{"compound": "orthorhombic barium yttrium sulfide (Ba₂Y₂S₅)", "space_group": "Cmcm, no. 63", "system": "S vacancy, in the growth that favours it most", "method": "ML-r2SCAN with HSE06 band edges", "remark": "further charges may be stable", "formation energy with Fermi level in mid gap [eV]": -0.88}
{"compound": "hexagonal tungsten selenide (WSe₂)", "space_group": "P6₃/mmc, no. 194", "system": "H at an interstitial site", "method": "an ML model of the study of a defect (r2SCAN+rVV10, against HSE06's band edges)", "remark": "further charges may be stable", "defect's formation energy in mid-gap, under the growth that favours it [eV]": 1.71}
{"compound": "orthorhombic Cs₉ScSb₂Te₆S", "space_group": "Pmmn, no. 59", "system": "S interstitial, in the growth that favours it most", "method": "ML-r2SCAN+rVV10 with HSE06 band edges", "remark": "further charges may be stable", "formation energy with Fermi level in mid gap [eV]": 0.83}
{"compound": "palmierite-type Ba₃(PO₄)₂", "system": "Ac-for-Ba substitution, in the growth that favours it most", "method": "ML-r2SCAN with HSE06 band edges", "remark": "further charges may be stable", "formation energy with Fermi level in mid gap [eV]": -0.15}
{"compound": "tetragonal magnesium beryllium selenide (MgBeSe₂)", "space_group": "I4̄2d, no. 122", "system": "Be vacancy, in the growth that favours it most", "method": "ML-r2SCAN with HSE06 band edges", "remark": "further charges may be stable", "formation energy with Fermi level in mid gap [eV]": 1.02}
{"compound": "GeIrSe", "space_group": "P21", "system": "As on Se's site, in the growth that favours it most", "method": "ML-r2SCAN with HSE06 band edges", "remark": "further charges may be stable", "formation energy with Fermi level in mid gap [eV]": 0.52}
{"compound": "rhombohedral gallium aluminum oxide (Ga₃AlO₆)", "space_group": "R3̄, no. 148", "system": "F-for-O substitution, in the growth that favours it most", "method": "ML-r2SCAN with HSE06 band edges", "remark": "further charges may be stable", "formation energy with Fermi level in mid gap [eV]": -0.37}
{"compound": "tetragonal Ca₂GeO₄", "space_group": "I4/mmm, no. 139", "system": "Sb-for-Ge substitution, in the growth that favours it most", "method": "ML-r2SCAN with HSE06 band edges", "remark": "further charges may be stable", "formation energy with Fermi level in mid gap [eV]": -0.03}
{"compound": "MoSc2Ge2O8", "space_group": "P21/c", "system": "Sc on Ge's site, in the growth that favours it most", "method": "ML-r2SCAN with HSE06 band edges", "remark": "further charges may be stable", "formation energy with Fermi level in mid gap [eV]": 1.48}
{"compound": "triclinic C₁₈H₂₆CuN₄O₄S₂", "space_group": "P1̄, no. 2", "system": "O vacancy, in the growth that favours it most", "method": "ML-r2SCAN with HSE06 band edges", "remark": "further charges may be stable", "formation energy with Fermi level in mid gap [eV]": 0.83}
{"compound": "Cu2InGaO4", "space_group": "P-3m1", "system": "Ni on In's site, in the growth that favours it most", "method": "ML-r2SCAN with HSE06 band edges", "remark": "further charges may be stable", "formation energy with Fermi level in mid gap [eV]": 0.19}
{"compound": "cubic strontium zirconium oxide (Sr₆ZrO₈)", "space_group": "Fm3̄m, no. 225", "system": "La-for-Sr substitution, in the growth that favours it most", "method": "ML-r2SCAN with HSE06 band edges", "remark": "further charges may be stable", "formation energy with Fermi level in mid gap [eV]": -1.48}
{"compound": "monoclinic yttrium carbide (Y₄C₇)", "space_group": "P2₁/c, no. 14", "system": "Ga-for-C substitution, in the growth that favours it most", "method": "ML-r2SCAN with HSE06 band edges", "remark": "further charges may be stable", "formation energy with Fermi level in mid gap [eV]": 2.59}
{"compound": "monoclinic FeSbSe", "space_group": "P2₁/c, no. 14", "system": "S-for-Se substitution, in the growth that favours it most", "method": "ML-r2SCAN with HSE06 band edges", "remark": "further charges may be stable", "formation energy with Fermi level in mid gap [eV]": 0.18}
{"compound": "tetragonal AgCu₂AsS₄", "space_group": "I4̄2m, no. 121", "system": "Mg-for-Cu substitution, in the growth that favours it most", "method": "ML-r2SCAN with HSE06 band edges", "remark": "further charges may be stable", "formation energy with Fermi level in mid gap [eV]": 0.76}
{"compound": "rhombohedral sodium dysprosium selenide (NaDySe₂)", "space_group": "R3̄m, no. 166", "system": "Mg-for-Na substitution, in the growth that favours it most", "method": "ML-r2SCAN+rVV10 with HSE06 band edges", "remark": "further charges may be stable", "formation energy with Fermi level in mid gap [eV]": -0.58}
{"compound": "triclinic Ca₇Ag(O₂)₈", "space_group": "P1, no. 1", "system": "Co at an interstitial site", "method": "an ML model of the study of a defect (r2SCAN, against HSE06's band edges)", "remark": "further charges may be stable", "defect's formation energy in mid-gap, under the growth that favours it [eV]": 1.87}
{"compound": "monoclinic yttrium scandium selenide (YScSe₃)", "space_group": "C2/m, no. 12", "system": "Mg-for-Sc substitution, in the growth that favours it most", "method": "ML-r2SCAN+rVV10 with HSE06 band edges", "remark": "further charges may be stable", "formation energy with Fermi level in mid gap [eV]": 0.28}
{"compound": "orthorhombic zirconium tin telluride (ZrSnTe₃)", "space_group": "Pnma, no. 62", "system": "Au-for-Sn substitution, in the growth that favours it most", "method": "ML-r2SCAN+rVV10 with HSE06 band edges", "remark": "further charges may be stable", "formation energy with Fermi level in mid gap [eV]": 0.69}
{"compound": "orthorhombic CaTe₂O₅", "space_group": "Pbcn, no. 60", "system": "Cl-for-O substitution, in the growth that favours it most", "method": "ML-r2SCAN with HSE06 band edges", "remark": "further charges may be stable", "formation energy with Fermi level in mid gap [eV]": 1.43}
{"compound": "Ag7SbS6", "space_group": "P213", "system": "interstitial S, in the growth that favours it most", "method": "ML-r2SCAN with HSE06 band edges", "remark": "further charges may be stable", "formation energy with Fermi level in mid gap [eV]": 0.91}
{"compound": "rhombohedral ZnGa₄As₄Cd", "space_group": "R3m, no. 160", "system": "Cd on the As site, in the growth that favours it most", "method": "ML-r2SCAN with HSE06 band edges", "remark": "further charges may be stable", "formation energy with Fermi level in mid gap [eV]": 1.74}
{"compound": "tetragonal zinc beryllium selenide (ZnBeSe₂)", "space_group": "I4̄2d, no. 122", "system": "Zn vacancy, in the growth that favours it most", "method": "ML-r2SCAN with HSE06 band edges", "remark": "further charges may be stable", "formation energy with Fermi level in mid gap [eV]": 0.15}
{"compound": "CuIrF6", "space_group": "P-1", "system": "Cu on Ir's site, in the growth that favours it most", "method": "ML-r2SCAN with HSE06 band edges", "remark": "further charges may be stable", "formation energy with Fermi level in mid gap [eV]": 0.67}